Learned estimates of DFT results for possibly hypothetical materials

ML-DFT-HSE06 run on Hg₄ZnTeSe₄ [I-4m2, No. 119] finished: formation energy = -0.38 eV/atom
ML-r2SCAN+rVV10 run on BaRhAs [P213] finished: formation energy = -1.01 eV/atom